Approximate values from a learned model for real and hypothetical materials (not simulated directly).

Formula & Symmetry & Theory & Result \\
\hline
rhombohedral Ba$_7$O$_{21}$Ta$_4$Ti$_2$ & R$\bar{3}$ & ML-r2SCAN meta-GGA & estimated gap slope with log volume -1.3 eV \\
monoclinic ordered Mg$_{3.75}$Cd$_{1.25}$Po$_3$S$_2$ & P2$_1$/m & ML-r2SCAN+rVV10 & Debye temperature of the mean phonon frequency 304 K \\